monolayer WSSe (Se side down) on CoSi2(111) | ML-r2SCAN+rVV10 | work of separation without relaxation: 0.37 J/m^2
ordered CuInTe0.5S1.5 in C2, no. 5 | ML-DFT-r2SCAN | ε∞ (r2SCAN): 10.0